These calculated values have been blurred a little, so none is exact

approximate HSE06 gives C at a N site paired with the B vacancy in BN [F-43m] (remark: C_N–v_B(-3) may not be converged; C_N–v_B can rearrange into a lower defect) a -2/-3 thermodynamic level (from VBM) of 4.37 eV. approximate HSE06 predicts that interstitial N in wurtzite AlN [P63mc] has a transition level above valence band (-1/-3) of 5.29 eV.